| crystal | method | remark | work of separation [J/m2] |
|---|---|---|---|
| MgAl2O4(100) (Fd-3m) on top of Cu2O(110) (Pn-3m), fit 2 | ML-r²SCAN+rVV10 | this method failed a lab check | 1.77 |
| ScSb(100) (Fm-3m) on top of CdSiAs2(110) (I-42d) | ML-r²SCAN+rVV10 | this method failed a lab check | 0.64 |
| Fm-3m Al(100) on C2/c ZrMo2O8(001) | ML-r²SCAN+rVV10 | this method failed a lab check | 1.62 |
| ZrGe(010) (Pnma) on top of W(110) (Im-3m) | ML-r²SCAN+rVV10 | this method failed a lab check | 3.78 |
| SiO2(10-10) (P3_221) on top of YH2(111) (Fm-3m) | ML-r²SCAN+rVV10 | this method failed a lab check | 2.74 |
| SrTiN2(001) (P4/nmm) on top of CaMoO4(001) (I4_1/a) | ML-r²SCAN+rVV10 | this method failed a lab check | 0.74 |
| Bi2O2Se(112) (I4/mmm) on top of TiO2(100) (P4_2/mnm) | ML-r²SCAN+rVV10 | this method failed a lab check | 0.42 |
| F-43m SiGe(110) on R-3 Y6WO12(01-12) | ML-r²SCAN+rVV10 | this method failed a lab check | 1.55 |
| HfGe2(010) (Cmcm) on top of SnO2(100) (P4_2/mnm) | ML-r²SCAN+rVV10 | this method failed a lab check | 2.58 |
| BaZnF4(010) (Cmc2_1) on top of CsPbBr3(010) (Pnma) | ML-r²SCAN+rVV10 | this method failed a lab check | 0.42 |
| MgGeN2(010) (Pna2_1) on top of Ca2SnO4(010) (Pbam), fit 2 | ML-r²SCAN+rVV10 | this method failed a lab check | 2.17 |
| InGaP2(112) (P-4m2) [zincblende (110)] on top of Ba2Nb5O9(001) (P4/mmm) | ML-r²SCAN+rVV10 | this method failed a lab check | 0.87 |